Machine-learning estimates, not calculations

At the surrogate r2SCAN+rVV10 level, AgScSe2(10-10) with a strontium bismuth tantalate (100) overlayer shows a work of separation of 1.03 J m⁻².
At the surrogate r2SCAN+rVV10 level, nickel germanide (101) with a Ti9Se2(100) overlayer shows a work of separation of 4.28 J m⁻².
According to surrogate r2SCAN+rVV10, F-43m InSb(110) on R-3m CuRhO2(10-14) has a work of separation of 1.6 J m⁻².
According to surrogate r2SCAN+rVV10, Pbcn FeAl3Si2(001) on Fd-3m LuRh2(100) has a work of separation of 4.64 J m⁻².
At the surrogate r2SCAN+rVV10 level, barium hydride (011) with a TiW(100) [bcc (100)] overlayer (remark: this method failed a lab check: work of separation) shows a work of separation of 1.56 J m⁻².
According to surrogate r2SCAN+rVV10, Cu2SnTe3(101) with a TiRe(100) overlayer has a work of separation of 2.87 J m⁻².
At the surrogate r2SCAN+rVV10 level, titanium monoxide (20-1) with a niobium carbide (100) overlayer shows a work of separation of 2.38 J m⁻².
At the surrogate r2SCAN+rVV10 level, cubic lanthanum(111) with a nickel(II) sulfide (11-20) overlayer shows a work of separation of 3.35 J m⁻².